Estimates for ideal, clean interfaces

estimated r²SCAN+rVV10 gives P6/mmm MgB2(0001) on R-3 CaSnO3(0001) (remark: this method failed a lab check: work of separation) a work of separation of 1.03 J/m². estimated r²SCAN+rVV10 gives D03 Fe₃Si(100)/rhombohedral CaCN₂(011̄2) (remark: this method failed a lab check: work of separation) a work of separation of 1.14 J/m².